Machine-learning estimates, not calculations

Crystal, Method, Remark, Result
Pm-3m LaSn3(100) on P63/mmc Os(0001), estimated r2SCAN+rVV10, -, interface separation energy 3.1 J m-2
orthorhombic SrNbO3 (010) on top of orthorhombic MgB4 (001), estimated r2SCAN+rVV10, this method failed a lab check: work of separation, interface separation energy 2.2 J m-2
C15 MgCu2 (110) on top of L12 CuAu3 (111), estimated r2SCAN+rVV10, -, interface separation energy 2.7 J m-2
cubic TaN (100) on top of cubic ZnSe2 (110), estimated r2SCAN+rVV10, this method failed a lab check: work of separation, interface separation energy 1.7 J m-2
triclinic HfZrO4 (001) [baddeleyite (001)] on top of cubic Li3Sb (100), estimated r2SCAN+rVV10, -, interface separation energy 1.2 J m-2
cubic Ge (100) on top of tetragonal SrWO4 (001), estimated r2SCAN+rVV10, -, interface separation energy 0.6 J m-2
monoclinic As2S3 (010) on top of hexagonal Li3As (0001), estimated r2SCAN+rVV10, -, interface separation energy 0.6 J m-2
orthorhombic PtF4 (100) on top of hexagonal perovskite Ba5Nb4O15 (0001), estimated r2SCAN+rVV10, -, interface separation energy 1.2 J m-2
cubic YbHg (111) on top of hexagonal WN (10-10), estimated r2SCAN+rVV10, -, interface separation energy 1.8 J m-2
cubic HfO2 (111) on top of zircon-type GdVO4 (100), estimated r2SCAN+rVV10, -, interface separation energy 1.5 J m-2
C15 YRh2 (111) on top of monoclinic NbSb2 (10-1), estimated r2SCAN+rVV10, -, interface separation energy 2.6 J m-2
hexagonal Re (0001) on top of monoclinic MoO2 (010), estimated r2SCAN+rVV10, -, interface separation energy 3.3 J m-2
cubic ScAl3 (100) on top of NiAs-type RhTe (10-10), estimated r2SCAN+rVV10, -, interface separation energy 1.9 J m-2
hexagonal NbB2 (10-11) on top of cubic FeNi3 (111), estimated r2SCAN+rVV10, -, interface separation energy 4.3 J m-2
Hf(0001) on SiO2(0001) (quartz structure), estimated r2SCAN+rVV10, this method failed a lab check: a work of adhesion's change between two substrates, work of interfacial separation per unit area 0.4 J m-2
F-43m CdSe(100) on P-43m Cu3TaTe4(100), estimated r2SCAN+rVV10, -, interface separation energy 0.7 J m-2